Rough figures, taken from calculations and perturbed at random

When the 1NN complex of a single Hf atom replacing Y with F substituting for O in cubic Y2O3 (Ia-3) is calculated with approximate HSE06, the energy lowering upon pairing, F_O(-1) + Hf_Y(-1) → F_O–Hf_Y(-2) is 0.23 eV. When a complex of N on the O site and Y on the Hf site in monoclinic HfO2 is calculated with approximate HSE06 (remark: the host may rearrange around N_O–Y_Hf(+5); N_O–Y_Hf(+5) may not be converged; N_O(+5) may not be converged), the binding energy (positive if they attract) (N_O(+5) + Y_Hf(0) → N_O–Y_Hf(+5)) is 0.93 eV. We ran approximate HSE06 on the first-neighbour pair formed by one S atom in place of a host O atom and substitutional Be on the Ga site in β-Ga2O3 (remark: S_O(+4) may not be converged; the host may rearrange around S_O(+4)) and found that its complex binding energy, Be_Ga(-1) + S_O(+4) → Be_Ga–S_O(+3) is 2.71 eV. We ran approximate HSE06 on C in place of one Si atom paired with substitutional Mg on the Si sublattice in alpha-quartz SiO2 (P3221) (remark: C_Si–Mg_Si can rearrange into a lower defect) and found that its charge-conserving binding energy for C_Si(0) + Mg_Si(-1) → C_Si–Mg_Si(-1) is 1.19 eV. When a fluorine interstitial beside aluminum in place of one gallium atom in InGaZnO4 (P2/m) (an ordered alloy) is calculated with approximate HSE06 (remark: Al_Ga–F_i can rearrange into a lower defect; F_i can rearrange into a lower defect), the binding energy (positive if they attract) (Fermi level at the valence band's top) is -0.3 eV. When substitutional silicon on the gallium sublattice next to a zinc atom occupying a gallium site in wurtzite GaN is calculated with approximate HSE06, the binding energy of the complex formed via Si_Ga(+1) + Zn_Ga(-1) → Si_Ga–Zn_Ga(0) is 0.15 eV. When the first-neighbour pair formed by N on the Ge sublattice and an extra O atom between lattice sites in diamond-cubic Ge (Fd-3m) is calculated with approximate HSE06, the binding energy with pair and constituents neutral is 0.65 eV. When N on O's site next to Y on La's site in A-La2O3 is calculated with approximate HSE06, the binding energy (positive if they attract) (Fermi level at mid-gap) is 0.02 eV. When the P_Si-N_i pair in 4H-SiC is calculated with approximate HSE06 (remark: N_i can rearrange into a lower defect), the binding energy for P_Si(+1) + N_i(-1) → P_Si–N_i(0) is 0.63 eV. We ran approximate HSE06 on the As_Ga-B_Ga complex in zinc-blende GaAs and found that its complex binding energy with E_F at the valence band's top is 0.24 eV. We ran approximate HSE06 on the Ta_Hf-V_Zr complex in HfZrO4 (Pc) (an ordered alloy) (remark: Ta_Hf–v_Zr(+1) can rearrange into a lower defect; the host may rearrange around Ta_Hf–v_Zr(+1); Ta_Hf–v_Zr can rearrange into a lower defect; v_Zr(0) can rearrange into a lower defect; the host may rearrange around v_Zr(0); v_Zr can rearrange into a lower defect) and found that its binding energy (positive if they attract) (Fermi level at the host's own trapped hole's level) is 0.33 eV. When the H interstitial as a nearest neighbour of Ag at a site normally held by Cd in zinc-blende CdTe (F-43m) is calculated with approximate HSE06, the binding energy of the neutral pair is 2.04 eV. When the Al_Ti-F_O complex in anatase TiO2 is calculated with approximate HSE06, the binding energy (positive if they attract) (Al_Ti(-1) + F_O(+1) → Al_Ti–F_O(0)) is 0.12 eV. When a complex of the Li-on-Al substitution and the Sc-on-Al substitution at nearest-neighbour separation in wurtzite AlN is calculated with approximate HSE06, the binding energy (positive if they attract) (between neutral defects) is -0.07 eV. When a vacant S site immediately neighbouring the Cl_S substitutional defect in 2H-MoS2 is calculated with approximate HSE06, the fixed-charge binding energy (q = -1) is 0.76 eV. We ran approximate HSE06 on a complex of the P-on-Si substitution and a single Hf vacancy at nearest-neighbour separation in hafnon, HfSiO4 (remark: P_Si–v_Hf can rearrange into a lower defect; v_Hf(-4) may not be converged) and found that its pair binding energy for a Fermi level at mid-gap is 1.54 eV.